Machine-learning estimates, not calculations

compound, method, work of separation [J/m²]
cubic CsCl(100) covered by rhombohedral RbSmO₂(101̄4), surrogate r²SCAN+rVV10, 0.36
tetragonal Ca₂ZnN₂(001) covered by hexagonal AgCoO₂(101̄0), surrogate r²SCAN+rVV10, 0.88